Estimated by a model fitted to DFT

compound & space group & case & functional & migration barrier [eV] \\
\hline
Ge & Fd-3m & Nb migration by the vacancy mechanism, diamond-cubic, on Ge's site, paired with a vacancy of Ge, charge +2 & ML-estimated r2SCAN & 1.67 \\
4H-SiC & No. 186 & Mg–vacancy pair moving on the C sublattice, q = -4 & ML-predicted r2SCAN & 4.31 \\
rhombohedral YOF & No. 166 & Ca diffusing interstitially, q = +2 & ML-predicted r2SCAN & 1.92 \\
bulk 2H-WSe2 & No. 194 & S diffusing interstitially, q = 0 & ML-HSE06 & 1.06 \\
Al2O3 & C2/m & Ru migration by the interstitial mechanism, θ-phase, charge 0 & estimated HSE06 & 0.64 \\
BN & P63/mmc & La migration by the interstitial mechanism, hexagonal, charge +3 & ML-predicted r2SCAN & 0.79 \\
bcc Mo & No. 229 & Nb–vacancy pair moving on the Mo sublattice & ML-predicted r2SCAN & 1.49 \\
bcc Ta & No. 229 & Mg–vacancy pair moving on the Ta sublattice & ML-r2SCAN & 0.83 \\
bixbyite Y2O3 & No. 206 & B diffusing interstitially, q = +1 & estimated r2SCAN & 1.4 \\
BeO & P63mc & Nb migration by the interstitial mechanism, wurtzite, charge +2 & estimated HSE06 & 1.99 \\
rhombohedral LaAlO3 & No. 167 & Pd diffusing interstitially, q = 0 & ML-r2SCAN & 1.06 \\
β-Ga2O3 & No. 12 & Au diffusing interstitially, q = +3 & ML-predicted r2SCAN & 1.08 \\
Si2N2O & Cmc21 & In migration by the interstitial mechanism, orthorhombic, charge +3 & ML-HSE06 & 0.96 \\
ZrO2 & P21/c & Bi migration by the interstitial mechanism, monoclinic, charge +5 & surrogate r2SCAN & 2.39 \\
diamond-cubic Si & No. 227 & Sc diffusing interstitially, q = +3 & ML-predicted r2SCAN & 1.36 \\
zinc-blende BAs & No. 216 & Re diffusing interstitially, q = 0 & ML-estimated r2SCAN & 2.24 \\
diamond-cubic C & No. 227 & Ag diffusing interstitially, q = 0 & ML-r2SCAN & 1.86 \\
zinc-blende ZnTe & No. 216 & Si diffusing interstitially, q = 0 & ML-r2SCAN & 0.53 \\
zinc-blende ZnSe & No. 216 & Zr diffusing interstitially, q = +4 & estimated r2SCAN & 1.67 \\
rhombohedral LiTaO3 & No. 161 & Si diffusing interstitially, q = +4 & ML-r2SCAN & 2.48 \\
zircon-type HfSiO4 & No. 141 & C diffusing interstitially, q = 0 & estimated HSE06 & 1.71 \\
orthorhombic NiSi & No. 62 & Cu–vacancy pair moving on the Si sublattice & ML-estimated r2SCAN & 1.66 \\
TiO2 & P42/mnm & Sb migration by the interstitial mechanism, rutile, charge +1 & ML-predicted r2SCAN & 1.09 \\
rutile GeO2 & No. 136 & vanadium diffusing interstitially, q = +2 & surrogate HSE06 & 1.08 \\